Predictions of a model fitted to DFT:

ML-r2SCAN+rVV10 run on graphite/single-layer MoTe2 finished: rigid work of separation = 0.3 J/m²
ML-r2SCAN+rVV10 run on Tl (0001)/single-layer h-BN finished: rigid work of separation = 0.3 J/m²
ML-r2SCAN+rVV10 run on Pb (100)/single-layer Bi2Se3 finished: rigid work of separation = 0.4 J/m²
ML-r2SCAN+rVV10 run on TaSe2/single-layer SnSe finished: rigid work of separation = 0.4 J/m²
ML-r2SCAN+rVV10 run on Pd (110)/single-layer TiS3 finished: rigid work of separation = 1.8 J/m²
ML-r2SCAN+rVV10 run on Fe (100)/single-layer SnO finished: rigid work of separation = 1.8 J/m²
ML-r2SCAN+rVV10 run on Sn (100)/single-layer SnSe2 finished: rigid work of separation = 0.7 J/m²
ML-r2SCAN+rVV10 run on IrTe2/single-layer BiOBr finished: rigid work of separation = 0.2 J/m²
ML-r2SCAN+rVV10 run on Nb2CS2/single-layer SnSe finished: rigid work of separation = 0.4 J/m²
ML-r2SCAN+rVV10 run on Au (110)/single-layer SnS2 finished: rigid work of separation = 0.8 J/m²
ML-r2SCAN+rVV10 run on ZrC (100)/single-layer SnS2 finished: rigid work of separation = 0.9 J/m²
ML-r2SCAN+rVV10 run on Au (110)/single-layer SnO finished: rigid work of separation = 1.2 J/m²
ML-r2SCAN+rVV10 run on Cu (110)/single-layer ZrS3 finished: rigid work of separation = 2.0 J/m²
ML-r2SCAN+rVV10 run on monolayer HfS2 on HfTe2 finished: rigid work of separation = 0.2 J/m²
ML-r2SCAN+rVV10 run on monolayer ZrS3 on Mg(0001) finished: rigid work of separation = 2.6 J/m²
ML-r2SCAN+rVV10 run on PtTe2/single-layer GeS finished: rigid work of separation = 0.3 J/m²